Surrogate-model predictions

Task: estimate the ML-HSE result for N_i migration in bixbyite indium oxide [Ia-3] (-3 charge state).
Answer: migration barrier 2.05 eV